Estimates from a network trained on simulations for possibly hypothetical materials (not first-principles results):

Formula; Symmetry; System; Functional; Remark; Result
Lu4Hf3O12; P-1; Hf on Lu's site, in the growth that favours it most; ML-r2SCAN with HSE06 band edges; further charges may be stable; formation energy with Fermi level in mid gap -1.57 eV
Ca2BiNbO6; I4/m; Mg-on-Bi substitution, defect formation energy minimized over growth conditions; ML-r2SCAN with HSE06 band edges; further charges may be stable; formation energy with Fermi level in mid gap -0.24 eV
Cu2CdGeSe4; I-42m; Pd-on-Ge substitution, defect formation energy minimized over growth conditions; ML-r2SCAN with HSE06 band edges; further charges may be stable; formation energy with Fermi level in mid gap 1.92 eV
ZnCd7Te8; F-43m; Cd self-interstitial, defect formation energy minimized over growth conditions; ML-r2SCAN+rVV10 with HSE06 band edges; further charges may be stable; formation energy with Fermi level in mid gap 1.12 eV
Zn6VO4(PO4)3; P1; Li-on-Zn substitution; an ML model of the study of a defect (r2SCAN, against HSE06's band edges, with one trapped carrier's self-interaction removed); further charges may be stable; defect's formation energy in mid-gap, under the growth that favours it 0.83 eV
BiGa2AlS6; C2/c; Fe-on-Al substitution, defect formation energy minimized over growth conditions; ML-r2SCAN+rVV10 with HSE06 band edges; further charges may be stable; formation energy with Fermi level in mid gap 0.37 eV
Ag4SnSe5; P1; missing Sn atom, defect formation energy minimized over growth conditions; ML-r2SCAN with HSE06 band edges; further charges may be stable; formation energy with Fermi level in mid gap 1.20 eV
Cu2TiSe3; C2/m; Ho-on-Cu substitution, defect formation energy minimized over growth conditions; ML-r2SCAN with HSE06 band edges; further charges may be stable; formation energy with Fermi level in mid gap 1.96 eV
MgZnSe2; P-4m2; Pd-on-Mg substitution, defect formation energy minimized over growth conditions; ML-r2SCAN+rVV10 with HSE06 band edges; further charges may be stable; formation energy with Fermi level in mid gap 1.25 eV
Ag7TaS6; Pc; Sr-on-Ag substitution, defect formation energy minimized over growth conditions; ML-r2SCAN with HSE06 band edges; further charges may be stable; formation energy with Fermi level in mid gap 0.77 eV
Y2AcN3; Imm2; Nb on Y's site, in the growth that favours it most; ML-r2SCAN with HSE06 band edges; further charges may be stable; formation energy with Fermi level in mid gap -0.30 eV
TiSnO3; P21/m; Al on Sn's site, in the growth that favours it most; ML-r2SCAN+rVV10 with HSE06 band edges; further charges may be stable; formation energy with Fermi level in mid gap 1.56 eV
CuBiGeSe4; I-4; antisite Cu on the Bi sublattice, defect formation energy minimized over growth conditions; ML-r2SCAN+rVV10 with HSE06 band edges; further charges may be stable; formation energy with Fermi level in mid gap 0.47 eV
HfO2; P42/nmc; Ne interstitial; an ML model of the study of a defect (r2SCAN, against HSE06's band edges); further charges may be stable; defect's formation energy in mid-gap, under the growth that favours it 3.36 eV
CsNbB2O6; Pmn21; K interstitial, defect formation energy minimized over growth conditions; ML-r2SCAN with HSE06 band edges; further charges may be stable; formation energy with Fermi level in mid gap -0.42 eV
MgGa2SiAs4; I-42m; Pb-on-Mg substitution, defect formation energy minimized over growth conditions; ML-r2SCAN with HSE06 band edges; further charges may be stable; formation energy with Fermi level in mid gap 1.18 eV
KBa3Cd4InSe9; P-1; K self-interstitial, defect formation energy minimized over growth conditions; ML-r2SCAN with HSE06 band edges; further charges may be stable; formation energy with Fermi level in mid gap 0.80 eV
AlAs; F-43m; missing As atom, defect formation energy minimized over growth conditions; ML-r2SCAN with HSE06 band edges; further charges may be stable; formation energy with Fermi level in mid gap 3.07 eV
Ta4Co5As5; I-4; C-on-As substitution, defect formation energy minimized over growth conditions; ML-r2SCAN with HSE06 band edges; further charges may be stable; formation energy with Fermi level in mid gap 4.47 eV
AgCd3InS5; P1; Cl on S's site, in the growth that favours it most; ML-r2SCAN with HSE06 band edges; further charges may be stable; formation energy with Fermi level in mid gap 0.33 eV
BaCO3; Pnma; La-on-Ba substitution, defect formation energy minimized over growth conditions; ML-r2SCAN with HSE06 band edges; further charges may be stable; formation energy with Fermi level in mid gap -0.15 eV
BeTe; F-43m; Mg on Te's site; an ML model of the study of a defect (r2SCAN, against HSE06's band edges, with one trapped carrier's self-interaction removed); further charges may be stable; defect's formation energy in mid-gap, under the growth that favours it 4.03 eV
Ca2Si; Pnma; P-on-Si substitution, defect formation energy minimized over growth conditions; ML-r2SCAN with HSE06 band edges; further charges may be stable; formation energy with Fermi level in mid gap 0.04 eV
ZnTiN2; Pna21; O on N's site; an ML model of the study of a defect (r2SCAN, against HSE06's band edges); further charges may be stable; defect's formation energy in mid-gap, under the growth that favours it 0.20 eV